Properties predicted by machine learning (not calculations)

Crystal; Space group; Theory; Remark; Result
amorphous S23Ge36Te41; -; ML-r²SCAN+rVV10; a learned potential made the glass; E-modulus 23.1 GPa
tellurium in tantalum at 400 K; -; ML-DFT-r2SCAN; -; free energy of grain boundary segregation -0.97 eV
Na₂In(CO₃)(VO₄); P2₁/m; ML-DFT-HSE06; -; estimated band gap Eg 4.70 eV
tungsten in tantalum at 650 K; -; ML-DFT-r2SCAN; -; free energy of grain boundary segregation -0.13 eV